Estimates, from a fitted model

For each compound: ML-estimated CTE [ppm/K]; ML-estimated Debye temperature θ_D [K]; ML-estimated volume per atom [Å³]
Na3H2F5: 28.5 362 12.03
Ti2Ru: 8.8 425 15.26
Y2Mn2S7: 11.8 320 20.5
Ta0.55Fe0.45: 8.4 344 14.59
tetragonal VAsO4 (No. 141): 12.2 443 11.99
Fe1.2Co0.8N0.636C0.204: 11.3 415 10.08
FeGd25O39: 8.9 382 15.34
Mg2ZnN2: 12.4 549 12.33
P0.9Hf0.1: 8.6 375 18.40
monoclinic Zn2C2O7 (No. 12): 12.7 505 9.72
Mn0.95Pb0.05AgO4: 23.7 223 13.99
Mn3N: 15.7 484 10.94
B0.25Al0.75O3H3: 23.4 576 8.07
AlSi2Rh: 10.9 483 14.38
Nd3I2S2TaO4: 13.1 237 21.3
Sb1.96P0.04O3: 14.4 253 16.66
SrCr1.6V0.4O4: 9.0 474 12.18
MgPdO2: 8.8 515 10.78
Zr0.8Ti0.2N0.935: 8.3 606 11.64
Rh3Cd: 11.0 314 15.01
Hf2SeRh: 9.1 226 18.74
orthorhombic TbSiRh2C (No. 63): 9.4 334 14.69
Al0.9P0.1: 19.3 432 16.84
BaO0.95S0.05: 16.0 278 21.7
SrNd3As3PbO15: 8.3 364 14.18
Sr2Pd0.25Pt0.75O3: 10.0 379 15.10
Ag2RuF6: 17.1 203 14.33
CdGe4Nd2Zn4: 16.0 296 19.62
Zr2SbS: 10.2 326 20.5
Al0.9Sc0.1As: 4.7 358 22.9
ZrVSn: 9.7 323 19.31
LiInGe8Te6Se4: 16.2 197 26.6